All values below are estimates from a machine-learned model of what the named method would give, not calculations or measurements. Some random noise has been added.

We consider the Ba(110)/LaB6(111) junction incorporating 1.2e15 C atoms per square centimetre (remark: not checked against measurements), for which the estimated r2SCAN work of separation is about 0.8 J/m^2.
If you need the neutral binding energy (referenced to the two isolated neutral defects, positive if pairing is favoured) for a defect pair in 1L WS2 with one Sb atom in place of a host W atom next to a single F atom replacing S, estimated HSE06 gives 2.67 eV.
This section concerns interstitial Mo next to interstitial Ta in monoclinic ZrO2 (P21/c), whose association energy (neutral pair from neutral constituents, positive means attraction) in estimated HSE06 is -0.05 eV.
Density functional theory with estimated r2SCAN puts the relaxed separation energy per unit area for a layer of Nb(110) on a substrate of NaCl(110) with 0.41 ML of H sandwiched between them (remark: not checked against measurements) at about 0.2 J/m^2.
For Pt(001) bonded to IrO2(100) with S impurities at 9.4e14 cm⁻² in between (remark: not checked against measurements), we find the estimated r2SCAN relaxed work of separation (cost per unit area of detaching the film, with the impurity on the more favourable face) to be 0.6 J/m^2.
Entry for a substitutional Sb atom placed at the a-Al2Hf2O7-on-Si(100) interface (remark: an idealized interface; a learned potential made the glass): estimated r2SCAN best-site segregation energy (interface minus semiconductor interior) = -0.3 eV.
Next is rock salt-structured TaN(001) coated with Ni(001), with 2.1e14 H atoms per square centimetre at the boundary (remark: not checked against measurements), where estimated r2SCAN puts the impurity-modified work of separation at 3.0 J/m^2.
The short answer is that the estimated r2SCAN relaxed interfacial work of separation for a layer of Ag(111) on a substrate of B-ended TaB2(0001) with 3.5e14 Ti atoms per square centimetre sandwiched between them (remark: not checked against measurements) is 2.2 J/m^2.
Our estimated r2SCAN estimate of the relaxed work of separation (impurity left on the energetically preferred surface) for a layer of Pt(001) on a substrate of InTaO4(010) with Ti at a dose of 1.4e15 cm^-2 sandwiched between them (remark: not checked against measurements) is about 2.8 J/m^2.
Entry for As on the Si sublattice at the boundary between Si(111) and a film of NiGe (MnP type) (remark: an idealized interface): estimated r2SCAN interface segregation energy (lowest-energy interface site minus semiconductor bulk site) = -0.7 eV.
Estimated HSE06 puts the total association energy (energy released when the vacancy and all dopants come together, all species neutral) for a vacant site bordered by one Te and three P in substitutional positions in diamond-cubic Ge (Fd-3m) at 6.8 eV.
Modelling a nearest-neighbor Ta_i–Zr_W pair in 2H-WSe2 (P63/mmc) with estimated HSE06, one finds that the E_b (neutral defects, energy cost of separating the pair) is 1.95 eV.
